Ba2Ca3Ga2 (space group C2/m), (111) surface / ML-RPBE / DFT (RPBE) adsorption energy for H*: -0.56 eV
tetragonal TiAl3(112)/orthorhombic Ge2ON2(010) interface / ML-r²SCAN+rVV10 (remark: this method failed a lab check) / work of separation (WoS): 2.78 J/m2